Estimated by a model fitted to DFT

TiSi2(021) [Cmcm]/ScS(100) by ML-r2SCAN+rVV10 → interfacial work of separation 1.4 J m⁻²
Ti3Se4(10-10)/TmIn3(100) by ML-r2SCAN+rVV10 → interfacial work of separation 1.4 J m⁻²
Ru4Si3(001)/ZrPtGe(001) by ML-r2SCAN+rVV10 → interfacial work of separation 3.6 J m⁻²
P63/mmc V2AlC(10-10) on P63/mmc SrCuAs(10-10) by ML-r2SCAN+rVV10 (remark: this method failed a lab check: work of separation) → interfacial work of separation 0.9 J m⁻²
MgF2(100)/Li2CeN2(0001) by ML-r2SCAN+rVV10 → interfacial work of separation 0.5 J m⁻²
I4/mmm K2HgO2(001) on I41/a SrWO4(001) by ML-r2SCAN+rVV10 → interfacial work of separation 0.4 J m⁻²
Co2FeAl(100)/AlInP2(100) [zincblende (110)] by ML-r2SCAN+rVV10 (remark: this method failed a lab check: work of separation) → interfacial work of separation 3 J m⁻²
Zr3Te(110)/YB2(11-20) by ML-r2SCAN+rVV10 → interfacial work of separation 3.4 J m⁻²
Fddd TiSi2(001) on Fm-3m K2Te(111) by ML-r2SCAN+rVV10 (remark: this method failed a lab check: work of separation) → interfacial work of separation 0.4 J m⁻²
Nb(100)/TeO3(01-12) by ML-r2SCAN+rVV10 (remark: this method failed a lab check: work of separation) → interfacial work of separation 7.6 J m⁻²
Cmcm HfSi2(021) on I4/mcm W2B(101) by ML-r2SCAN+rVV10 → interfacial work of separation 4.1 J m⁻²
NbIr3(100)/Ni3S2(10-11) by ML-r2SCAN+rVV10 → interfacial work of separation 3.6 J m⁻²